Surrogate-model predictions

Calculations on the nearest-neighbour configuration of the H interstitial and a single O atom replacing Si in zinc-blende SiGe in F-43m (an ordered alloy) with ML-predicted HSE06 (remark: shallow levels aren't counted) yield a ε(+1/0) measured down from the conduction band edge of 0.4 eV. Calculations on Ag at a Si site paired with an extra, interstitial N atom in silicon with surrogate HSE06 yield a fixed-charge binding energy (q = 0) of 1.45 eV. With ML-predicted HSE06, we obtain for the nearest-neighbour configuration of an extra N atom between lattice sites and an extra F atom between lattice sites in wurtzite GaN in P63mc (remark: shallow levels aren't counted) a (+1/0) level measured from the valence band maximum of 1.12 eV. Calculations on migration of interstitial Mo in GaSb in F-43m (zinc-blende, charge +3) with estimated r2SCAN yield a migration enthalpy of 1.5 eV. Calculations on the Be_Zr-Ge_Zr pair in monoclinic ZrO2 with ML-HSE06 (remark: shallow levels aren't counted) yield a distance of the +1/0 level below the conduction band of 4.44 eV. With ML-predicted HSE06, we obtain for the first-neighbour pair formed by a single Ta atom replacing Hf and a single Li atom replacing Hf in o-HfO2 in Pca21 (remark: shallow levels aren't counted) a +2/+1 level, VBM-referenced of 0.54 eV. With estimated HSE06, we obtain for the Co interstitial paired with substitutional Ga on the Ge site at nearest-neighbour distance in germanium a fixed-charge binding energy for Ga_Ge(-1) + Co_i(+1) → Ga_Ge–Co_i(0) of 0.42 eV. With ML-HSE06, we obtain for a nearest-neighbor pair of an Y_Zn substitution and Ga at a Zn site in crystalline InGaZnO4, with Ga and Zn ordered in rows a binding energy for all-neutral constituents of -0.29 eV. With ML-predicted HSE06, we obtain for a Re atom occupying a Mo site beside F in place of one S atom in 2H-MoS2 in P63/mmc a Fermi-level-dependent binding energy at the valence band's top of -0.64 eV. With estimated HSE06, we obtain for Nb on Al's site next to S on O's site in α-Al2O3 a binding energy with pair and constituents neutral of 0.52 eV. Calculations on the nearest-neighbour configuration of P substituting for O and the F_i defect in low quartz (SiO2) with ML-predicted HSE06 (remark: shallow levels aren't counted) yield a position of the 0/-1 level above the VBM of 5.2 eV. With surrogate HSE06, we obtain for substitutional La on the Hf sublattice next to a V_Si vacancy in zircon-type HfSiO4 a binding energy (positive if they attract) (Fermi level at the conduction band's bottom) of -0.91 eV. With surrogate HSE06, we obtain for one O atom in place of a host Zr atom and Ge substituting for Zr side by side in Hf0.5Zr0.5O2 in hafnia's polar orthorhombic form, with Hf and Zr in alternate (001) planes a pair binding energy (Ge_Zr(-2) + O_Zr(-5) → Ge_Zr–O_Zr(-7)) of -0.38 eV. With ML-HSE06, we obtain for a single Cl atom replacing Si directly beside one S atom in place of a host Si atom in 4H-SiC in P63mc a binding energy associated with Cl_Si(0) + S_Si(+1) → Cl_Si–S_Si(+1) of 1.58 eV. With ML-HSE06, we obtain for a single Sc atom replacing Al directly beside a single Mn atom replacing Al in wurtzite AlN (remark: shallow levels aren't counted) an energy of the 0/-1 transition above the valence band top of 2.34 eV. Calculations on the Ca_Ga-Ni_i pair in monoclinic Ga2O3 with surrogate HSE06 yield a E_B (neutral) of 3.16 eV. Calculations on the Ta-on-Ga substitution adjacent to a single Te atom replacing As in zinc-blende GaAs with ML-predicted HSE06 yield a complex binding energy for total charge +2 of -0.24 eV. Calculations on Ni atom at an interstitial site with charge +1 in bixbyite Y2O3 with ML-HSE06 yield an energy barrier for diffusion (excluding formation) of 0.95 eV. Calculations on one Ge atom in place of a host Zn atom with Ga on the O sublattice as its nearest neighbour in wurtzite ZnO in P63mc with ML-predicted HSE06 yield a binding energy (Fermi level at mid-gap) of 1 eV. With ML-predicted HSE06, we obtain for the 1NN complex of the P_O substitutional defect with Ni at a site normally held by Zr in zircon (ZrSiO4) a pair binding energy at total charge +1 of 4.29 eV. With ML-predicted HSE06, we obtain for Al at a site normally held by Ge paired with B on the Ge sublattice at nearest-neighbour distance in rutile GeO2 in P42/mnm a pair binding energy for a Fermi level at mid-gap of -0.3 eV. Calculations on a complex of Cu on the Al sublattice and Zn substituting for Al at nearest-neighbour separation in zinc-blende AlAs with estimated HSE06 (remark: shallow levels aren't counted) yield a -2/-3 ionization level above the VBM of 1.4 eV.